Surrogate-model predictions

formula, theory, work of separation [J/m2]
XeF₂(101) [I4/mmm]/KBr(100) [Fm3̄m], ML-r2SCAN+rVV10, 0.18
Cmcm VB(010) on R-3m HgIn(11-20), ML-r2SCAN+rVV10, 2.85
ThRh₃(111) [Pm3̄m]/HfH₂(101) [I4/mmm], ML-r2SCAN+rVV10, 3.1
TaNi₂(110) [I4/mmm]/TiTe₂(0001) [P3̄m1], ML-r2SCAN+rVV10, 1.61